Task: estimate the ML-r2SCAN meta-GGA result for amorphous Al81Ti19 oxide (remark: a learned potential made the glass).
Answer: dielectric constant κ (static) 11.3

Task: estimate the ML-r2SCAN meta-GGA result for a stack with a mixed oxide of barium (75%) and uranium (25%) between amorphous SiO₂ and amorphous HfO₂ (remark: a learned potential made the glass; this method failed a lab check; the HfO2 is largely crystalline).
Answer: change in threshold voltage -0.906 V

Task: estimate the ML-r2SCAN meta-GGA result for ZrSc5TaN7 (P63/mmc).
Answer: elastic shear modulus 175 GPa

Task: estimate the ML-HSE06+D3 result for Tb4GaSbS9 (P-42m) (remark: 4f levels left out).
Answer: estimated E_gap 2.00 eV